Surrogate-model predictions

Compound, Theory, Remark, W_sep [J m-2]
CuPd(110) on CaMoO4(112) (scheelite structure), surrogate r2SCAN+rVV10, this method failed a lab check: a work of adhesion's change between two substrates, 0.78
CsCl-type TbZn(110) on top of cubic NiAl(111), surrogate r2SCAN+rVV10, -, 3.16
Fm-3m Tl2PtCl6(100) on P2/c MgWO4(110), surrogate r2SCAN+rVV10, -, 0.2
P-62m Pt2Ge(10-11) on Fm-3m BaTe(100), surrogate r2SCAN+rVV10, this method failed a lab check: work of separation, 1.15
fcc Al(110) on top of AlB2-type YbSi2(11-20), surrogate r2SCAN+rVV10, -, 1.34
P42/mnm MnO2(100) on I-42d ZnCN2(100), surrogate r2SCAN+rVV10, -, 1.04
Fm-3m LaH2(111) on P63/mcm Sc5Si3(0001), surrogate r2SCAN+rVV10, -, 1.61
tetragonal TiSb2(101) on top of orthorhombic Gd3GaO6(110), surrogate r2SCAN+rVV10, this method failed a lab check: work of separation, 0.79
cubic YPd3(111) on top of palmierite-type Ba3V2O8(0001), surrogate r2SCAN+rVV10, this method failed a lab check: work of separation, 1.2
trigonal PtSe2(0001) on top of tetragonal InGaP2(100) [zincblende (110)], surrogate r2SCAN+rVV10, this method failed a lab check: work of separation, 0.33
hexagonal LaCu2(10-11) on top of hexagonal Nb2GaC(0001), surrogate r2SCAN+rVV10, -, 3.2
monoclinic LaTaO4(100) on top of orthorhombic LaGaO3(100), surrogate r2SCAN+rVV10, -, 1.61
tetragonal Hf3Ge2(100) on top of cubic Ni3Ge(100), surrogate r2SCAN+rVV10, -, 4.89
hexagonal LaCu2(10-11) on top of 413 MAX phase AlTi4N3(0001), surrogate r2SCAN+rVV10, -, 3.13
cubic ScSb(100) on top of cubic PbTe(100), surrogate r2SCAN+rVV10, this method failed a lab check: work of separation, 0.46
fcc Pt(111) on top of cubic Rb2SnCl6(110), surrogate r2SCAN+rVV10, this method failed a lab check: work of separation, 0.49
cubic SrMnO3(100) on top of triclinic HfZrO4(001) [baddeleyite (001)], surrogate r2SCAN+rVV10, -, 2.41
Cmcm Pd3S(001) on Pm-3m TiRu(110), surrogate r2SCAN+rVV10, -, 3.54
Ca(001) on InTaO4(010) (wolframite structure), surrogate r2SCAN+rVV10, this method failed a lab check: a work of adhesion's change between two substrates, 2.67
cubic LaB6(111) on top of trigonal CaI2(0001), surrogate r2SCAN+rVV10, this method failed a lab check: work of separation, 0.27
trigonal Sc2C(01-11) on top of bcc W(100), surrogate r2SCAN+rVV10, -, 5.11
Be(0001)/SiO2(111) (α-cristobalite structure), surrogate r2SCAN+rVV10, this method failed a lab check: a work of adhesion's change between two substrates, 0.52
rock-salt KH(100) on top of tetragonal BiOCl(001), surrogate r2SCAN+rVV10, -, 0.25
Hf(0001)/Ga-terminated Ti2GaC(0001) (211 MAX structure), surrogate r2SCAN+rVV10, "this method has passed no lab check, and failed one on pairs that react", 3.85